crystal & space group & theory & r2SCAN gap with the coupling [eV] \\
\hline
GaAsI$_{6}$ & C2/m, no. 12 & ML-r2SCAN with spin–orbit coupling & 1.61 \\